# Properties predicted by machine learning for known or invented materials (not calculations)

We ran ML-HSE on Ca3 F17 Na2 Zr1 [Pn3̄, no. 201] and found that its ε_inf is 2.29.